Machine-learning estimates, not calculations

Within ML-estimated r2SCAN+rVV10, Al(001)/B-terminated Mo2B(001) (remark: this method has passed no lab check, and failed one on pairs that react) is found to have a work of separation of 3.36 J m-2.

monoclinic Cu6Sn5(001) deposited on tetragonal K2PtCl4(201) was studied in ML-estimated r2SCAN+rVV10 (remark: this method failed a lab check: work of separation), where its work of separation equals 0.39 J m-2.

Within ML-estimated r2SCAN+rVV10, rhombohedral RbLaO2(10-14) deposited on orthorhombic SrSnO3(001) is found to have a work of separation of 0.79 J m-2.

cubic Na(100) deposited on cubic LaRu2(100) was studied in ML-estimated r2SCAN+rVV10, where its work of separation equals 1.18 J m-2.

P63/mmc Zn(10-10) on P-3m1 SrMg2N2(0001) was studied in ML-estimated r2SCAN+rVV10 (remark: this method failed a lab check: work of separation), where its work of separation equals 1.08 J m-2.

Within ML-estimated r2SCAN+rVV10, cubic HfN(100) deposited on triclinic HfZrO4(001) [baddeleyite (001)] (remark: this method failed a lab check: work of separation) is found to have a work of separation of 2.32 J m-2.

cubic ThTe(110) deposited on cubic PrPt2(100) was studied in ML-estimated r2SCAN+rVV10, where its work of separation equals 2.69 J m-2.

Within ML-estimated r2SCAN+rVV10, P-6m2 TaN(10-10) on P63/mmc SrAgP(10-12) (remark: this method failed a lab check: work of separation) is found to have a work of separation of 1.27 J m-2.

Within ML-estimated r2SCAN+rVV10, Pt3Sn(111)/rutile-structured TiO2(100) (remark: this method failed a lab check: a work of adhesion's change between two substrates) is found to have a work of separation of 0.55 J m-2.

I41/a CaWO4(001) on Pbcn BiVO4(010) was studied in ML-estimated r2SCAN+rVV10, where its work of separation equals 1.25 J m-2.

orthorhombic TiGe2(001) deposited on trigonal AlAsO4(0001) was studied in ML-estimated r2SCAN+rVV10 (remark: this method failed a lab check: work of separation), where its work of separation equals 1.53 J m-2.

Within ML-estimated r2SCAN+rVV10, orthorhombic Ru4Si3(001) deposited on orthorhombic Sr2Sn(100) (remark: this method failed a lab check: work of separation) is found to have a work of separation of 1.76 J m-2.

Within ML-estimated r2SCAN+rVV10, cubic Ta(110) deposited on tetragonal Pt3Ge(211) is found to have a work of separation of 5.11 J m-2.

Within ML-estimated r2SCAN+rVV10, orthorhombic K2PtS2(001) deposited on rhombohedral NaHF2(01-12) is found to have a work of separation of 0.25 J m-2.

tetragonal Ti5Si4(101) deposited on orthorhombic Ba2ZnAs2(010) was studied in ML-estimated r2SCAN+rVV10 (remark: this method failed a lab check: work of separation), where its work of separation equals 1.22 J m-2.

Within ML-estimated r2SCAN+rVV10, Ru(0001)/LiCl(001) (remark: this method failed a lab check: a work of adhesion's change between two substrates) is found to have a work of separation of 0.53 J m-2.